ML-r2SCAN meta-GGA predicts that the (010) surface of Cs2Li3AlO4 in Ibam has a surface energy σ of 0.32 J m-2. ML-r2SCAN meta-GGA gives the (130) surface plane of Ta5Ga in Cmmm, orthorhombic a surface energy σ of 2.58 J m-2.